These calculated values have been blurred a little, so none is exact.

Density functional theory with approximate r2SCAN meta-GGA puts the ΔEm for migration in the (0 0 1) plane for V_Y-mediated Ca_Y diffusion in rhombohedral yttrium oxide fluoride (R-3m, #166, q = -4) (remark: The guest and the vacancy have formal charges of one sign, so they may repel, and be kept together only by the definition) at about 2.78 eV.
Entry for the Ba–N complex (Ba_Hf–N_O) in monoclinic hafnium(IV) oxide: approximate r2SCAN meta-GGA relative energy of the most stable configuration found at 4.24 Å separation (q = -3, closest pair set to zero) = -0.4 eV.
If you need the metastable double acceptor level (2-/-) above Ev for the N–H complex (N_O–H_i) in bixbyite yttrium sesquioxide, approximate HSE06 hybrid DFT gives 3.62 eV.
The relative energy of the most stable configuration found at 3.61 Å separation (q = 0, closest pair set to zero) for the B–N complex (B_Si–N_C) in beta-carborundum, according to approximate r2SCAN meta-GGA, is about 0.17 eV.
Next is Ge vacancy in zinc-blende SiGe (F-43m, an ordered alloy) (remark: v_Ge(+1) can rearrange into a lower defect; v_Ge(0) can rearrange into a lower defect; at or just beyond a band edge in HSE06), where approximate HSE06 hybrid DFT puts the donor level (0/+) below Ec at 1.73 eV.
For a system consisting of P incorporated on Ge or Si sites at the boundary between the Ge layer and the underlying Si(111) (1.95×10¹⁴/cm²), the approximate r2SCAN meta-GGA interfacial segregation energy (Si bulk reference) is about -0.02 eV.
For reference, the approximate HSE06 hybrid DFT pair binding energy (energy cost of separating the pair) for (Al_Si–La_Zr)²⁻ formed from Al_Si⁻ + La_Zr⁻ for the Al–La complex (Al_Si–La_Zr) in tetragonal zirconium(IV) silicate (I4_1/amd, #141) is about -0.35 eV.
Property: Schottky barrier to the conduction band; system: the baddeleyite-type HfO2(−111)/Ag(111) interface; approximate r2SCAN+rVV10 with HSE06 band edges value: about 1.8 eV.
With the approximate HSE06 hybrid DFT functional, the donor level (0/+) above Ev for Al on Si's site next to C on Si's site in β-Si3N4 (P63/m) (remark: the host may rearrange around Al_Si–C_Si(+1)) works out to -0.21 eV.
What does approximate r2SCAN meta-GGA give for the ΔEm for migration in the (0 0 1) plane of Pd hopping between interstitial positions in bulk 2H-tungsten(IV) selenide (P6_3/mmc, #194, q = 0)? 0.5 eV.
Method: approximate HSE06 hybrid DFT; property: metastable double acceptor level (2-/-) above Ev; structure: Lu on Hf's site next to Sn on Hf's site in monoclinic HfO2 (P21/c); value: 5.1 eV.
